These notes report only estimates from a machine-learned model of what the named methods would give, not calculations or measurements. Some random noise has been added.

Question: For a defect pair of Cl substituting for Se and Zr at an interstitial site in 2H-Se2W (P63/mmc), what is the binding energy E_b (positive = bound) for neutral defects in ML-estimated hybrid DFT (HSE06)? Answer: 0.3 eV.
The ML-estimated hybrid DFT (HSE06) data give the E_bind (positive = bound) for neutral pair from neutral constituents for the Ba-vacancy pair (BaY–VY) in cubic Y₂O₃ (Ia3̄, no. 206) as -1.09 eV.
Question: For a zirconium-site vacancy complexed with fluorine on the oxygen site in zircon-type O4SiZr, what is the binding energy for neutral pair from neutral constituents (positive = bound) in ML-estimated hybrid DFT (HSE06)? Answer: 5.9 eV.
The ML-estimated hybrid DFT (HSE06) number for the binding energy (positive if they attract) (between neutral defects) of the zirconium–calcium complex (Zr_i–Ca_Si) in zirconium(IV) silicate (I41/amd) is 9.9 eV.
Evaluating the binding energy (positive if they attract) (between neutral defects) for the Co_{i}-Sc_{Sn} complex in rutile tin dioxide (P4_2/mnm) with ML-estimated hybrid DFT (HSE06) gives 3.5 eV.
For a pair made of an indium atom occupying a beryllium lattice site and a zinc atom occupying a beryllium lattice site in wurtzite BeO (P63mc, No. 186), we find the ML-estimated hybrid DFT (HSE06) association energy (neutral pair from neutral constituents, positive means attraction) to be 1.0 eV.
For the binding energy (positive if they attract) (between neutral defects) for interstitial Pd next to interstitial Pt in zinc-blende InP (F-43m), the ML-estimated hybrid DFT (HSE06) value is about 0.8 eV.
Question: For interstitial Au next to interstitial Mo in rutile SnO2 (P42/mnm), what is the binding energy of the complex for neutral defects (isolated defects minus complex) in ML-estimated hybrid DFT (HSE06)? Answer: about 2.1 eV.
The entry for Na_Hf-P_O in hafnon (HfSiO4) records the ML-estimated hybrid DFT (HSE06) E_bind (energy cost of separating the pair) for neutral defects as 5.2 eV.
ML-estimated hybrid DFT (HSE06) predicts the pairwise binding energy for an added Na atom on top of the layer and a single Ni adatom side by side in 1L-MoTe2 (remark: all defects neutral) to be 1.32 eV.
With the ML-estimated hybrid DFT (HSE06) functional, the E_bind (isolated defects minus complex) for neutral pair from neutral constituents for Sb on Sc's site next to interstitial F in cubic Sc2O3 (Ia-3) works out to 5.06 eV.
For the V_Se–Ta_Zn pair in zinc-blende ZnSe, the ML-estimated hybrid DFT (HSE06) pair binding energy (neutral defects, positive = bound) is 1.7 eV.
